Estimates from a network trained on simulations for real and hypothetical materials (not calculations)

According to ML-r2SCAN, Cs2PdSi5S12 (space group Pc) has a shear modulus of 8 GPa.
At the ML-r2SCAN level, YTaGe (space group I4/mmm) shows a shear modulus of 57 GPa.
According to ML-r2SCAN, rhombohedral Ca4HfP2Se3 (space group R-3m) has a shear modulus of 46 GPa.
At the ML-r2SCAN level, tetragonal Ag5InSn (space group P4/mmm) shows a shear modulus of 21 GPa.